Machine-learning estimates, not calculations

ML-estimated r2SCAN+rVV10 predicts that the N-terminated ditantalum nitride (−12−11)–titanium(0001) interface (remark: this method has passed no lab check, and failed one on pairs that react) has a W_sep of 4.72 J m-2. ML-estimated r2SCAN+rVV10 predicts that strontium peroxide (001) on a barium tungstate (001) substrate has a W_sep of 0.46 J m-2. ML-estimated r2SCAN+rVV10 predicts that Mo2GaC(0001) on a Pd3S(111) substrate has a W_sep of 4.11 J m-2. ML-estimated r2SCAN+rVV10 gives vanadium(100) on a BaMoO3(100) substrate a W_sep of 3.95 J m-2.